# Machine-learning estimates for possibly hypothetical materials (not calculations)

At the ML-DFT (r2SCAN) level, rhombohedral Co2 Li1 O6 Sb1 (space group R3) shows a hole mass of 7.6 m_e.

According to ML-DFT (r2SCAN), monoclinic Ca3 Mn3 Mo3 O20 Ti1 (space group P2_1/m) has a hole mass of 10.4 m_e.

According to ML-DFT (r2SCAN), Na2BrCl (space group P4/mmm) has a hole mass of 2.09 m_e.

At the ML-DFT (r2SCAN) level, Ba7H20C3N18O14 (space group P3c1) shows a hole mass of 12.9 m_e.